{"formula": "LaAlTe₂", "sg": "No. 166", "xc": "ML-r²SCAN", "ion-clamped dielectric constant (r²SCAN)": 12.6}
{"formula": "Sr₂Zr₂Zn₃O₉", "sg": "No. 63", "xc": "ML-HSE", "electronic part of the relative permittivity (ε_el)": 3.80}
{"formula": "MgZr(LaO₃)₂", "sg": "No. 148", "xc": "ML-r²SCAN", "electronic part of the relative permittivity (ε_el)": 4.44}
{"formula": "Zn₃Be₄O₇", "sg": "No. 4", "xc": "ML-HSE", "electronic part of the relative permittivity (ε_el)": 3.27}